Estimated by a model fitted to DFT

monoclinic HfO2, nearest-neighbor Cu_i–Co_i pair; ML-predicted DFT-HSE06; pair binding energy ((Co_i-Cu_i)[+2] from Co_i[+1] + Cu_i[+1], > 0 is attractive) 0.16 eV